- LiZrV3Si8B48 (space group Pm): ML-DFT (r2SCAN) largest atomic moment 1.2 μB
- Sc2MnBaS5 (space group Cmcm): ML-DFT (r2SCAN) largest atomic moment 4 μB
- Rh6Ru6V4TiZr (space group Cm): ML-DFT (r2SCAN) largest atomic moment 0.6 μB
- Fe2NiSiO6 (space group P-1): ML-r2SCAN+U largest atomic moment 3.9 μB
- Ir3Fe5Sc18Zr10 (space group P2/m): ML-DFT (r2SCAN) largest atomic moment 2.0 μB
- RuFe5 (space group P4/mmm): ML-DFT (r2SCAN) largest atomic moment 3.0 μB
- FeK2GeO4 (space group C2221): ML-r2SCAN+U largest atomic moment 3.4 μB
- CrTa5N3 (space group Cm): ML-DFT (r2SCAN) largest atomic moment 1.8 μB
- Sr3GdBi16O46 (space group Imma): ML-DFT (r2SCAN) largest atomic moment 7 μB
- Mn16MoO37Te7 (space group P1): ML-r2SCAN+U+rVV10 largest atomic moment 4 μB
- Zr2Ni4SnGe3O16 (space group C222): ML-DFT (r2SCAN) largest atomic moment 1.6 μB
- cupric dichromate (CuCr2O7) (space group C2/c): ML-r2SCAN+U largest atomic moment 0.7 μB
- Cu3FeMg4O8 (space group P63mc): ML-r2SCAN+U+rVV10 largest atomic moment 3.9 μB
- AlPdCoTa (space group F-43m): ML-DFT (r2SCAN) largest atomic moment 1.5 μB
- In4Ce3Ge (space group I4/mcm): ML-r2SCAN+rVV10 largest atomic moment 1.0 μB
- MnFeGa2O6 (space group P2): ML-r2SCAN+U largest atomic moment 4 μB